# Values estimated by a neural network for possibly hypothetical materials

amorphous Ta56Zr31Al13 oxide | ML-r2SCAN with HSE06's shift (remark: a learned potential made the glass; this method failed a lab check) | predicted Tauc gap 4.8 eV